{"formula": "orthorhombic SrSnO3(010)/tetragonal K2PdCl4(111) stack", "xc": "ML-r2SCAN+rVV10", "remark": "this method failed a lab check", "work of separation (WoS) [J m⁻²]": 0.7}